Surrogate-model predictions for materials that may not exist (not calculations)

compound & theory & remark & electron injection barrier [eV] \\
\hline
monolayer GeS on RhTe2 & ML-r2SCAN+rVV10 with HSE06 band edges & this method failed a lab check & 1.71 \\
1L-PdSe$_{2}$ on a TiN(100) electrode & ML-r2SCAN+rVV10 with HSE06 band edges & this method failed a lab check & 0.66 \\